For La3Pt4O4, the room-temperature ML-estimated Debye temperature is 266 K.

Q: What is the ML-estimated Debye temperature θ_D of Tl(TeNb)3?
A: 170 K.